Estimates from a network trained on simulations for materials that may not exist.

ML-r²SCAN+rVV10 with HSE06 band edges predicts that the TiO2-terminated BaTiO3(001)/K(110) interface has an electron injection barrier of -0.26 eV.
ML-r²SCAN+rVV10 with HSE06 band edges gives the baddeleyite-structured HfO2(−111)/Cu3Au(111) interface an electron injection barrier of 2.10 eV.
ML-r²SCAN+rVV10 with HSE06 band edges gives the YF3(111)/Sn(100) interface an electron injection barrier of 4.22 eV.
ML-r²SCAN+rVV10 with HSE06 band edges predicts that the ZnGa2O4(001)/Pd(001) interface has an electron injection barrier of 1.61 eV.
ML-r²SCAN+rVV10 with HSE06 band edges gives TiN(001) on Li2CO3(001) (zabuyelite structure) an electron injection barrier of 2.00 eV.
ML-r²SCAN+rVV10 with HSE06 band edges predicts that the CaF2(110)/Ni(111) interface has an electron injection barrier of 4.37 eV.
ML-r²SCAN+rVV10 with HSE06 band edges predicts that Al(111) on B2O3(01−11) (trigonal boria structure) has an electron injection barrier of 2.75 eV.
ML-r²SCAN+rVV10 with HSE06 band edges gives the Bi2O3(010)/Tl(0001) interface an electron injection barrier of 1.01 eV.
ML-r²SCAN+rVV10 with HSE06 band edges gives the CaO(001)/Ta(110) interface an electron injection barrier of 1.22 eV.
ML-r²SCAN+rVV10 with HSE06 band edges predicts that TiN(001) on KCl(001) (rock salt structure) has an electron injection barrier of 1.68 eV.
ML-r²SCAN+rVV10 with HSE06 band edges gives the Zr-terminated SrZrO3(101)/Cu(001) interface an electron injection barrier of 1.90 eV.
ML-r²SCAN+rVV10 with HSE06 band edges predicts that Bi(0001) on Ca-ended CaTiO3(010) (orthorhombic perovskite structure) has an electron injection barrier of 2.04 eV.
ML-r²SCAN+rVV10 with HSE06 band edges predicts that the CeO2(110)/Tl(0001) interface has an electron injection barrier of 0.98 eV.
ML-r²SCAN+rVV10 with HSE06 band edges predicts that the Ti-terminated PbTiO3(100)/La(111) interface has an electron injection barrier of 0.26 eV.
ML-r²SCAN+rVV10 with HSE06 band edges predicts that the tetragonal zirconia-structured ZrO2(001)/AgMg(110) interface has an electron injection barrier of 0.82 eV.
ML-r²SCAN+rVV10 with HSE06 band edges predicts that the SnO2(100)/Rh(111) interface has an electron injection barrier of 0.20 eV.